Estimated by a model fitted to DFT

Task: estimate the estimated r2SCAN+rVV10 result for I41/amd TaBO4(100) on Fm-3m ThO2(110).
Answer: work of separation 1.2 J/m²